Output of a DFT surrogate (not first-principles results)

ML-r2SCAN+rVV10 run on Sc2PbSe4 [Fd-3m], at 300 kelvin finished: Γ_4ph as a percentage of Γ_total for heat-carrying phonons = 10